Machine-learning estimates, not calculations

Compound	Method	Remark	Work of separation [J/m²]
hexagonal Ru (0001) deposited on cubic ScAs (100)	estimated r2SCAN+rVV10	-	2.72
fcc Cu (111) deposited on orthorhombic NbB (111)	estimated r2SCAN+rVV10	-	3.7
rhombohedral Bi (0001) deposited on orthorhombic CaAg (111)	estimated r2SCAN+rVV10	-	0.93
MgCu2-type YPt2 (110) deposited on tetragonal Hf5Te4 (110)	estimated r2SCAN+rVV10	-	1.87
tetragonal Nb5Te4 (100) deposited on body-centered cubic Na (110)	estimated r2SCAN+rVV10	-	0.48
Pm-3m CuAu3(100) on Pnma Ca2Ge(001)	estimated r2SCAN+rVV10	this method failed a lab check: work of separation	2.3
R32 Ni3S2(21-31) on Cmcm TaB(001)	estimated r2SCAN+rVV10	-	2.72
monoclinic Ta2Te3 (20-1) deposited on orthorhombic Ti3B4 (001)	estimated r2SCAN+rVV10	-	1.41
Pb(111) on ZnO(10−10) (wurtzite structure)	estimated r2SCAN+rVV10	this method failed a lab check: a work of adhesion's change between two substrates	0.77
Im-3m Nb(110) on P6/mmm ScB2(10-11)	estimated r2SCAN+rVV10	-	4.01
rhombohedral Ge4As2Te7 (0001) deposited on monoclinic ZrS3 (001)	estimated r2SCAN+rVV10	-	0.31
P-3m1 Zr5Te6(10-10) on P63/mmc NbSe2(0001)	estimated r2SCAN+rVV10	-	0.5